Estimates from a network trained on simulations for real and hypothetical materials (not calculations):

ML-r2SCAN+U run on CoSi(BO3)2 (P-1) finished: ΘD from the first moment of the phonon DOS = 1160 K
ML-r2SCAN+U+rVV10 shifted to the HSE06 gap run on V2O3F3 (Cm) finished: Abbe number Vd = 15